Machine-learning estimates, not calculations

Formula, Case, Theory, Remark, Trap level Et − Ev (+/0) [eV]
m-HfO2, substitutional Zr impurity at the Hf site adjacent to vanadium at an interstitial site, ML-estimated HSE06, shallow levels aren't counted, 3.97